Surrogate-model predictions

Within surrogate HSE06, one F atom in an interstitial position next to B at a site normally held by C in 4H-SiC [P63mc] is found to have a defect-pair binding energy for B_C(0) + F_i(+1) → B_C–F_i(+1) of 2.17 eV.

Cd on Si's site next to Sn on Zr's site in zircon-type ZrSiO4 was studied in ML-predicted HSE06, where its binding energy (attraction positive) for Cd_Si(-2) + Sn_Zr(0) → Cd_Si–Sn_Zr(-2) equals 0.29 eV.

Within ML-HSE06, arsenic migration by the interstitial mechanism in SnO [P4/nmm] (tetragonal, charge +3) is found to have a migration energy of 1.12 eV.

Chlorine replacing an oxygen atom paired with interstitial manganese in α-Al2O3 was studied in ML-HSE06 (remark: shallow levels aren't counted), where its transition level above valence band (+2/+1) equals 4.91 eV.

Ga substituting for P paired with interstitial Li in zinc-blende InP was studied in estimated HSE06, where its binding energy of the pair in charge state 0 equals 0.51 eV.

S on O's site next to Ta on Ge's site in quartz-type GeO2 was studied in ML-predicted HSE06, where its binding energy at E_F = the conduction band's bottom equals 0.23 eV.

A nearest-neighbor pair of substitutional W on the Hf sublattice and P on the Hf site in baddeleyite-type HfO2 was studied in ML-estimated HSE06, where its fixed-charge binding energy for P_Hf(+1) + W_Hf(0) → P_Hf–W_Hf(+1) equals 0.21 eV.

Within ML-predicted HSE06, As on the Zn site paired with Lu replacing a Ga atom in crystalline InGaZnO4, with Ga and Zn ordered in rows is found to have a binding energy (positive if they attract) (As_Zn(+1) + Lu_Ga(0) → As_Zn–Lu_Ga(+1)) of 0.2 eV.

Within estimated r2SCAN, Co_i^+1 in ZrO2 [P21/c] (monoclinic) is found to have a long-range migration barrier of 2.81 eV.

Within ML-estimated HSE06, the H_Si-V_Si pair in silicon is found to have a binding energy of the pair in charge state +1 of 1.51 eV.

Within ML-HSE06, the 1NN complex of a single Ca atom replacing Al with Mn substituting for Al in w-AlN (remark: shallow levels aren't counted) is found to have a ε(0/-1) referenced to the valence band edge of 1.86 eV.

Within surrogate HSE06, Cl_O with a neighbouring V_O in the +3 charge state in Y2O3 [Ia-3] (bixbyite) is found to have a migration barrier of 1.75 eV.

Within ML-estimated HSE06, Sr on Zn's site next to a vacancy of O in B4 ZnO is found to have a binding energy of the neutral pair of 0.25 eV.

Within estimated r2SCAN, the Mo_Ge-V_Ge pair [0] in germanium is found to have a hopping barrier for long-range diffusion of 1.48 eV.

N atom at an interstitial site, q = -1 in CdTe [F-43m] (zinc-blende) was studied in ML-estimated r2SCAN, where its kinetic barrier to long-range diffusion equals 1.04 eV.

Within ML-estimated HSE06, a nearest-neighbor pair of a P vacancy and In substituting for Ga in zinc-blende GaP (remark: shallow levels aren't counted) is found to have a -2/-3 charge-state transition energy above the VBM of 2.12 eV.